ML-r2SCAN on a learned potential's paths predicts that O migration by the vacancy mechanism in Ce2Ac2O7 in Fd-3m (charge: -2, path: the easiest) has a migration barrier of 0.6 eV.
ML-r2SCAN on a learned potential's paths gives Mg_i diffusion in CaMgC2O6 in Pnma (ion charge: 2, path: the easiest) a migration barrier of 0.6 eV.